Surrogate-model predictions for known or invented materials (not first-principles results):

| compound | space group | theory | r2SCAN gap with SOC [eV] |
|---|---|---|---|
| C₂₀H₂₂Li₄O₆ | #2 | ML-r2SCAN + spin-orbit coupling | 3.70 |